Estimates only: a machine-learned model predicted what each named method would give, and no value below is a calculation or measurement. Some random noise has been added.

Method: surrogate r2SCAN; property: interfacial segregation energy; structure: the amorphous Dy0.6Hf0.4O1.7/SiGe3(001) interface with a single N atom replacing Si (remark: an idealized interface; a learned potential made the glass); value: -3.02 eV.
In this work, the solute segregation energy (energy with the dopant at its preferred interface site less that with it in the semiconductor) for the Sn-on-Si substitution sitting between the amorphous B0.9Hf0.1O1.55 film and the Si(001) surface (remark: an idealized interface; a learned potential made the glass) at the surrogate r2SCAN level is -0.41 eV.
When LaB6 on Si(111) with the Ni interstitial at the interface (remark: an idealized interface) is treated with surrogate r2SCAN, the segregation energy (minimum dopant energy over interface sites minus its energy within the semiconductor) is -1.2 eV.
We report the surrogate r2SCAN dopant segregation energy for S on a host lattice site at the interface that Ge(001) forms with Zn (hcp) (remark: an idealized interface) as about -2.62 eV.
Note that the surrogate r2SCAN segregation energy (energy change on moving the dopant from inside the semiconductor to its most stable interface site) for a single H interstitial at the interface of amorphous Ta0.7Ga0.3O2.2 on Si(001) (remark: an idealized interface; a learned potential made the glass) is -2.12 eV.
Modelling a substitutional Bi atom at the interface of amorphous Zr0.6Tm0.4O1.54N0.17 on Si(001) (remark: an idealized interface; a learned potential made the glass) with surrogate r2SCAN, one finds that the segregation energy is about -0.8 eV.
Next is a single Fe interstitial at an interface site in the NbC/Si(001) stack (remark: an idealized interface), where surrogate r2SCAN puts the best-site segregation energy (interface minus semiconductor interior) at -3.1 eV.
Estimated segregation energy for the Mn_i defect at an interface site in the Pd5In3/Si(111) stack (remark: an idealized interface) (surrogate r2SCAN): about -1.5 eV.
For the segregation energy (dopant energy at the best interface site minus that inside the semiconductor) for the Ga_Si substitutional defect at the interface of SiGe(001) with an overlayer of NbNi3 (relaxed from COD 1522733) (remark: an idealized interface), the surrogate r2SCAN value is -1.0 eV.
Turning to Cu at an interstitial site at the Si(111) face beneath a layer of NbCr2 (relaxed from COD 1524739) (remark: an idealized interface), the surrogate r2SCAN interfacial dopant segregation energy amounts to -1.93 eV.
Modelling an interface between amorphous Ta0.8Zr0.2O2.4 and SiGe3(001) containing the Mo interstitial (remark: an idealized interface; a learned potential made the glass) with surrogate r2SCAN, one finds that the interfacial dopant segregation energy is -0.8 eV.
The table lists the surrogate r2SCAN segregation energy (final minus initial energy as the dopant leaves the semiconductor interior for the best interface site) for one Mn atom in an interstitial position at the interface between Zr5Ge3 (Mn5Si3 type) and Si(110) (remark: an idealized interface) as about -2.2 eV.
Within the surrogate r2SCAN approximation, the interfacial segregation energy for interstitial Fe at the interface of Ge(111) with an overlayer of RhO2 (remark: an idealized interface) takes the value -1.5 eV.
For the segregation energy (negative when the best interface site is more stable than a site inside the semiconductor) for Pt3Pb (relaxed from COD 1523554) on Si(001) with a single O interstitial at the interface (remark: an idealized interface), the surrogate r2SCAN value is about -0.4 eV.
